crystal	symmetry	method	shear modulus G [GPa]
triclinic K6Hf3ZnTe4Se6	P1	ML-r2SCAN+rVV10	14.1